Machine-learning estimates, not calculations

Task: estimate the ML-estimated HSE06 result for P substituting for Hf paired with an extra, interstitial Co atom in baddeleyite-type HfO2 (remark: shallow levels aren't counted).
Answer: distance of the +2/0 level below the conduction band 2.07 eV

Task: estimate the estimated HSE06 result for the N_Si-Li_i pair in silicon.
Answer: equilibrium binding energy at the valence band's top -0.15 eV

Task: estimate the ML-DFT-HSE06 result for a Cl substitutional on O neighboring an interstitial vanadium atom in monoclinic zirconium oxide [No. 14].
Answer: pairing energy ((Cl_O–vanadium_i)′′ from Cl_O′ + vanadium_i′, positive means attraction) 0.7 eV

Q: What does ML-HSE06 give for the Zr_Al-Be_i complex in alpha-Al2O3 [R-3c]?
A: The binding energy of the +1 complex is 1.44 eV.